Throughout this document, values are a machine-learned model's estimates of what the named functional would produce, not calculations or measurements. Some random noise has been added.

With exchange and correlation described by estimated HSE06, the pair dissociation energy (energy needed to split the neutral pair into isolated neutral defects) for Re occupying one Ge site and the Sc-on-Si substitution side by side in SiGe is 1.5 eV.
The estimated r2SCAN+rVV10 functional places the relaxed work of separation (impurity left on the energetically preferred surface) for Ga(010) on FeB-type TiSi(001) with an amount of F equivalent to 1/3 ML between them (remark: this method has passed no lab check, and failed one on pairs that react) at 1.50 J/m².
For CoSi on Si(111) with the S_Si substitutional defect at the interface (remark: an idealized interface), estimated r2SCAN gives the best-site segregation energy as about -1.8 eV.
Estimated r2SCAN+rVV10 | a film of Cd(0001) on polar orthorhombic hafnia-type HfO2(110) with Mn at 0.25 monolayer coverage at the interface (remark: this method failed a lab check: a work of adhesion's change between two substrates) | work of separation (relaxed, with the impurity staying on whichever surface gives the lower energy) | 1.2 J/m2
The estimated r2SCAN+rVV10 value of the film-substrate work of separation (including relaxation, with the impurity remaining on the surface where it is more stable) for the W(110)/S-ended 211 MAX-type Ti2SC(0001) interface after the addition of a sheet density of 4.5e14 B atoms per cm² (remark: this method has passed no lab check, and failed one on pairs that react) is 1.9 J/m².
Density functional theory with estimated r2SCAN puts the interface segregation energy for one Cr atom in an interstitial position located at the Ge(001)/PtAl2 boundary (remark: an idealized interface) at -2.8 eV.
The solute segregation energy (energy with the dopant at its preferred interface site less that with it in the semiconductor) obtained with estimated r2SCAN for substitutional As on the Si site at the interface that Si(111) forms with V3Ge (remark: an idealized interface) is about -0.94 eV.
Evaluating the neutral-pair binding energy for the P-on-O substitution immediately neighbouring a single Fe atom replacing Hf in Hf0.5Zr0.5O2 in hafnia's polar orthorhombic form, with Hf and Zr in alternate (001) planes with estimated HSE06 gives 4.9 eV.
For a single B interstitial trapped by a monovacancy with four Ga substituted in its first shell in Ge (Fd-3m), the incremental binding energy (separate cluster and interstitial minus the combined complex, all neutral) at the estimated HSE06 level of theory is 4.2 eV.
Note on the nearest-neighbour configuration of a single Sc interstitial and the Nb-on-Sc substitution in Sc2O3 (Ia-3): binding energy (drop in energy from two distant neutral defects to one neutral pair) with estimated HSE06 is about -0.2 eV.
